Learned estimates of DFT results for known or invented materials (not calculations):

Formula; Space group; System; Method; Remark; Transition level above valence band (+1/0) [eV]
ZnBeGe₂As₄; I4̄, #82; copper atom occupying a beryllium lattice site; ML-hybrid DFT (HSE06); further charges may be stable; 0.01
CHB; P4/nmm, #129; carbon vacancy; ML-hybrid DFT (HSE06); further charges may be stable; 0.92
BeNaAsO₄; R3, #146; oxygen interstitial; ML-hybrid DFT (HSE06); further charges may be stable; 1.46
FeAsS; P2₁/c, #14; oxygen atom occupying a sulfur lattice site; ML-r2SCAN with HSE06 band edges; further charges may be stable; 0.62
Sr₂GeSe₄; Ama2, #40; antimony atom occupying a germanium lattice site; ML-hybrid DFT (HSE06); further charges may be stable; 1.87
Mo₂MgO₇; P2₁, #4; interstitial hydrogen; ML-r2SCAN with HSE06 band edges; further charges may be stable; 3.58
NdRbS₂; R3̄m, #166; phosphorus atom occupying a sulfur lattice site; ML-hybrid DFT (HSE06); "further charges may be stable; 4f levels left out"; 0.98
Zn2P2O7; C2/m; Tb on Zn's site; ML-r2SCAN with HSE06 band edges; "further charges may be stable; 4f levels left out"; 5.46